Estimates, from a fitted model

ML-estimated band gap [eV]:
Ag₂RuS₄Zn (No. 82) = 1.13
Ho₀.₂La₀.₈PS = 1.09
CoZr2(SN)2 = 1.27
GaN₂Na₃ = 1.73
Br₆LiRb₂Y = 5.61
Ti0.93Nb0.07O2 = 3.24
KGePO3 = 4.45
Ag₃BiS₃ (No. 161) = 1.62
AlCl₄Rb = 7.31
Ag2Hg0.38Cd0.62SI2 = 2.18
ScCo₀.₀₂Cu₀.₉₈O₂ = 3.82
Sc₀.₅Fe₁.₅O₃ = 1.94
AgCd₂InSe₄ = 1.14
EuP₂S₄ = 2.08
Ta₀.₀₈Mn₄Nb₁.₉₂O₉ = 2.90
In₂PdS₇SnSr = 1.75
I₆Na₂Pt = 1.30
La₀.₁₅Pr₁.₈₅Ru₂O₇ = 0.28
Ba₀.₉Sr₀.₁La₂BeO₅ = 5.32
InNiS₃ = 0.90
Sm8CrTe13I = 0.60
CoF₀.₃Br₂.₇ = 2.20
H₄ILiO₆ = 4.13
Ag₃Al₉Cs₄S₁₇ = 3.61